As a reference point, DyScO₂S has an ML-estimated refractive index of 2.28.